TiO(SeO3) (space group P2_12_12_1)
functional: ML-HSE06, on the structure from r²SCAN
electronic permittivity: 4.25